| compound | symmetry | method | result |
|---|---|---|---|
| ZnFeO(SO4) | Cc | ML-r2SCAN+U and HSE06 | maximum longitudinal piezoelectric strain constant 16 pC/N |
| hexagonal BeAu₂Pt₂ | P6₃/mmc, #194 | ML-DFT (r2SCAN) | √⟨v_F²⟩ 9 ×10⁵ m/s |
| orthorhombic MnPbO₄Cl | Pmn2₁, #31 | ML-DFT (r2SCAN) | hole density-of-states effective mass 3.8 m0 |
| cubic Ga₂Pt₆B | Fm3̄m, #225 | ML-DFT (r2SCAN) | ρ 17 g/cm^3 |